Calculated results with some random noise added

approximate HSE06 run on BN (F-43m), Si hopping via vacancies, zinc-blende, on B's site, paired with a vacancy of B, charge -2 finished: migration barrier (in all three dimensions) = 3.85 eV